Estimates, from a fitted model

ML-estimated elastic constant C44 [GPa]
K2TeBr4I2 | 7.9
Ag3As | 21
YSb0.9P0.1 | 32
Mn3Ni0.05Ge0.95 | 56
Ti0.93V0.07 | 45
Cr4BeS7 | 52
P2Nb17 | 70
TaCr2Ge | 120
Mg0.08Ni0.92O | 100
HoAs0.5Sb0.5O4 | 59
Rb3Na3ScBr9 | 7.2
Ni1.16Rh0.84 [P4/mmm, no. 123] | 140
Y2Sb8Se5 | 20
SeF6 | 2.5